Within ML-r2SCAN, orthorhombic Ba2 Ga8 Y1 (Immm) is found to have a states at Fermi level of 0.371 per eV per atom.

Within ML-r2SCAN, orthorhombic Ge6 Ni1 O1 Ru3 Sr1 (Imma) is found to have a states at Fermi level of 0.230 per eV per atom.